Predictions of a model fitted to DFT

ML-PBEsol + spin-orbit coupling predicts that Tl3Eu (space group P63/mmc) has a resistivity at 300 K of 36.0 μΩ cm.